# Predictions of a model fitted to DFT for known or invented materials (not calculations)

When a neutral Se vacancy in Na4Cd2PoSe (I41/amd) (Se-rich) is calculated with ML-r2SCAN+rVV10, the formation energy is 4.16 eV.
When the point defect Va_Hg^0 in rhombohedral K4HgCdAsP (R3m) (at the Hg-rich extreme) is calculated with ML-r2SCAN+rVV10, the formation energy is 1.11 eV.
When a neutral Se vacancy in Dy3BSe2 (Immm) (Se-rich) is calculated with ML-r2SCAN, the formation energy is 4.82 eV.
When the point defect Va_O^0 in rhombohedral CaTi4(SbO4)6 (R-3) (at the O-rich extreme) is calculated with ML-r2SCAN, the formation energy is 3.09 eV.
When the point defect Va_O^0 in orthorhombic BaReO4 (Aea2) (at the O-rich extreme) is calculated with ML-r2SCAN, the formation energy is 3.94 eV.
When the point defect Va_Sn^0 in hexagonal Sn2Pd6B (P63mc) (at the Sn-rich extreme) is calculated with ML-r2SCAN, the formation energy is 1.88 eV.
When the point defect Va_Mn^0 in orthorhombic MnIr5Al6 (Cmmm) (at the Mn-rich extreme) is calculated with ML-r2SCAN, the formation energy is 0.32 eV.
We ran ML-r2SCAN on the point defect Va_Ni^0 in orthorhombic Mo2NiPt (Pmmn) (at the Ni-rich extreme) and found that its formation energy is 2.35 eV.
When a neutral C vacancy in C13H9AuCl3N (P-1) (C-rich) is calculated with ML-r2SCAN+rVV10, the formation energy is 0.24 eV.
We ran ML-r2SCAN on the point defect Va_Ga^0 in cubic ScRh4Ga3 (Im-3m) (at the Ga-rich extreme) and found that its formation energy is 1.75 eV.
We ran ML-r2SCAN+U on the point defect Va_O^0 in monoclinic MnCu3Fe8O16 (Cm) (at the O-rich extreme) and found that its formation energy is 3.15 eV.
When a neutral Mo vacancy in Mo3Al4B2 (P-3m1) (Mo-rich) is calculated with ML-r2SCAN, the formation energy is 2.23 eV.
We ran ML-r2SCAN on the point defect Va_O^0 in triclinic C9H10BrNO4S (P-1) (at the O-rich extreme) and found that its formation energy is 1.82 eV.
We ran ML-r2SCAN+rVV10 on the point defect Va_In^0 in triclinic In4SiS3 (P-1) (at the In-rich extreme) and found that its formation energy is 0.54 eV.
We ran ML-r2SCAN on the point defect Va_N^0 in hexagonal Sc2Sn2N (P63/mmc) (at the N-rich extreme) and found that its formation energy is 4.21 eV.
We ran ML-r2SCAN+rVV10 on the point defect Va_Te^0 in monoclinic AlSb7Te12 (C2/m) (at the Te-rich extreme) and found that its formation energy is 1.40 eV.
When the point defect Va_Al^0 in tetragonal Os3AlSi2 (P4/mmm) (at the Al-rich extreme) is calculated with ML-r2SCAN, the formation energy is 3.39 eV.
When the point defect Va_Bi^0 in cubic La3Cu3Bi4 (I-43d) (at the Bi-rich extreme) is calculated with ML-r2SCAN+rVV10, the formation energy is 2.98 eV.
When a neutral N vacancy in Sr6Ag16N (Im-3m) (N-rich) is calculated with ML-r2SCAN, the formation energy is 1.58 eV.
We ran ML-r2SCAN+rVV10 on the point defect Va_S^0 in trigonal YAgS2 (P3m1) (at the S-rich extreme) and found that its formation energy is 2.69 eV.
We ran ML-r2SCAN+rVV10 on the point defect Va_Cl^0 in tetragonal VCl4 (I41/amd) (at the Cl-rich extreme) and found that its formation energy is 1.39 eV.
When the point defect Va_Mg^0 in orthorhombic Mg8ZnSe2S7 (Pmn21) (at the Mg-rich extreme) is calculated with ML-r2SCAN, the formation energy is 6.04 eV.
We ran ML-r2SCAN on the point defect Va_S^0 in hexagonal Sr15TeS14 (P63/mmc) (at the S-rich extreme) and found that its formation energy is 5.30 eV.
We ran ML-r2SCAN+rVV10 on the point defect Va_Se^0 in monoclinic Na3YU2Se6 (C2/m) (at the Se-rich extreme) and found that its formation energy is 4.75 eV.
We ran ML-r2SCAN on a neutral Al vacancy in BiAl2As3 (Cc) (Al-rich) and found that its formation energy is 3.38 eV.
We ran ML-r2SCAN on the point defect Va_Fe^0 in hexagonal ZrFe6Ge6 (P6/mmm) (at the Fe-rich extreme) and found that its formation energy is 1.04 eV.
When the point defect Va_O^0 in tetragonal BaSr3Ga2Nb2O12 (P4/nmm) (at the O-rich extreme) is calculated with ML-r2SCAN, the formation energy is 5.62 eV.
When the point defect Va_Se^0 in orthorhombic BiInSe3 (Cmc21) (at the Se-rich extreme) is calculated with ML-r2SCAN, the formation energy is 1.87 eV.
When a neutral Fe vacancy in ScFe2 (P63/mmc) (Fe-rich) is calculated with ML-r2SCAN, the formation energy is 2.12 eV.
We ran ML-r2SCAN on the point defect Va_Hf^0 in orthorhombic LiCa3HfAu4 (Imm2) (at the Hf-rich extreme) and found that its formation energy is 1.37 eV.
When a neutral Ni vacancy in MnCrNi4Rh2 (I4/mmm) (Ni-rich) is calculated with ML-r2SCAN, the formation energy is 1.77 eV.
When the point defect Va_Y^0 in orthorhombic YCo2Si (Pnma) (at the Y-rich extreme) is calculated with ML-r2SCAN, the formation energy is 3.34 eV.